Output of a DFT surrogate for possibly hypothetical materials (not calculations).

an ML model of a dielectric-dependent hybrid + spin-orbit coupling predicts that KTa₀.₅Nb₀.₅O₃/CaTiO₃, strained to KTaO₃ (001) (remark: this method failed a lab check) has a valence band offset ΔEv (positive if lower in CaTiO₃) of -0.11 eV.
ML-r²SCAN+rVV10 gives Ba24InGa7N16 in Cmmm a bulk modulus B0 of 38.9 GPa.